Estimated by a model fitted to DFT

Compound & Functional & Remark & Result \\
\hline
P63/mmc Cd(10-10) on R-3c LaAlO3(10-11) & ML-r2SCAN+rVV10 & this method failed a lab check: work of separation & work per unit area to separate the interface into two free surfaces 0.72 J/m2 \\
TiB$_{2}$(10-11) (P6/mmm) deposited on Cd(0001) (P6$_{3}$/mmc) & ML-r2SCAN+rVV10 & - & work per unit area to separate the interface into two free surfaces 1.59 J/m2 \\
PtSi(111)–Be(0001) interface & ML-r2SCAN+rVV10 & this method has passed no lab check, and failed one on pairs that react & reversible work per unit area to separate the interface into two free surfaces 2.4 J/m2 \\
LaAlO$_{3}$(10−10)–Ca(111) interface & ML-r2SCAN+rVV10 & this method failed a lab check: a work of adhesion's change between two substrates & reversible work per unit area to separate the interface into two free surfaces 1.11 J/m2 \\
TiGe$_{2}$(111) (Fddd) deposited on Ti$_{6}$Ge$_{5}$(110) (Ibam) & ML-r2SCAN+rVV10 & - & work per unit area to separate the interface into two free surfaces 3.22 J/m2 \\
Nb$_{2}$C(01−12)–W(110) interface & ML-r2SCAN+rVV10 & this method has passed no lab check, and failed one on pairs that react & reversible work per unit area to separate the interface into two free surfaces 4.2 J/m2 \\
Mo-terminated Mo$_{3}$Si(001)–Sr(111) interface & ML-r2SCAN+rVV10 & this method has passed no lab check, and failed one on pairs that react & reversible work per unit area to separate the interface into two free surfaces 1.93 J/m2 \\
ZrO$_{2}$(111) (Fm-3m) deposited on GeTe(111) (Fm-3m) & ML-r2SCAN+rVV10 & - & work per unit area to separate the interface into two free surfaces 0.63 J/m2 \\
Cu(100) (Fm-3m) deposited on InSe(0001) (P6$_{3}$/mmc) & ML-r2SCAN+rVV10 & this method failed a lab check: work of separation & work per unit area to separate the interface into two free surfaces 0.77 J/m2 \\
YPt$_{3}$(100) (Pm-3m) deposited on Ba$_{2}$ZnN$_{2}$(110) (I4/mmm) & ML-r2SCAN+rVV10 & this method failed a lab check: work of separation & work per unit area to separate the interface into two free surfaces 1.84 J/m2 \\
InPO$_{4}$(010) (Cmcm) deposited on ZnO(10-10) (P6$_{3}$mc) & ML-r2SCAN+rVV10 & - & work per unit area to separate the interface into two free surfaces 1.52 J/m2 \\
Co$_{2}$FeSi(100) (Fm-3m) deposited on Ta(110) (Im-3m) & ML-r2SCAN+rVV10 & - & work per unit area to separate the interface into two free surfaces 4.94 J/m2 \\